Machine-learning estimates, not calculations

Formula; Space group; System; Method; Remark; Result
beta-Ga2O3; C2/m; interstitial H next to interstitial Li; ML-estimated HSE06; -; E_bind (> 0 is attractive) for neutral pair from neutral constituents 0.03 eV
zircon-type hafnium orthosilicate; -; Sc_Hf-V_Si associate; ML-estimated HSE06; shallow levels aren't counted; (0/-1) defect level above the top of the valence band 1.08 eV
monoclinic zirconium oxide; -; N_O-Liᵢ associate; ML-HSE06; -; E_bind (> 0 is attractive) for N_O••••• + Liᵢ• -> (N_O-Liᵢ)•••••• -0.24 eV
zinc-blende Si₀.₅Ge₀.₅; #216; Al_Si-Pd_Si associate, ordered alloy phase; surrogate HSE06; -; E_bind (> 0 is attractive) for Al_Si′ + Pd_Si′ -> (Al_Si-Pd_Si)′′ -0.19 eV
3C-carborundum; #216; Ni hopping between interstitial positions, +1 charge state; ML-predicted r2SCAN; -; migration barrier 1.88 eV
cubic boron nitride; -; V_B-Naᵢ associate; ML-predicted HSE06; -; E_bind (> 0 is attractive) for E_F at the CBM 4.99 eV
indium gallium zinc oxide; #10; Mg_In-Sn_Zn associate, ordered alloy phase; surrogate HSE06; -; E_bind (> 0 is attractive) for Mg_In′ + Sn_Zn•• -> (Mg_In-Sn_Zn)• 0.68 eV
ferroelectric orthorhombic hafnium dioxide; -; S_O-Feᵢ associate; surrogate HSE06; -; E_bind (> 0 is attractive) for E_F at midgap 0.38 eV
Si2N2O; Cmc21; interstitial N next to interstitial vanadium (V, which isn't a vacancy); ML-predicted HSE06; shallow levels aren't counted; (-2/-3) defect level below the bottom of the conduction band 0.07 eV
anatase titania; #141; Mo hopping between interstitial positions, +6 charge state; ML-estimated r2SCAN; -; migration barrier 2.24 eV
zirconium orthosilicate; #141; Li_Si-Se_O associate; ML-predicted HSE06; -; E_bind (> 0 is attractive) for neutral pair from neutral constituents 3.83 eV
elemental silicon; -; Coᵢ-Hᵢ associate; ML-HSE06; -; E_bind (> 0 is attractive) for Coᵢ• + Hᵢ′ -> (Coᵢ-Hᵢ)× 1.27 eV